Machine-learning estimates, not calculations

* HfO2 in Pca21, F on O's site next to Re on Hf's site: estimated HSE06 hybrid DFT (remark: shallow levels aren't counted) charge-state transition level (4+/3+) under the CBM 4.11 eV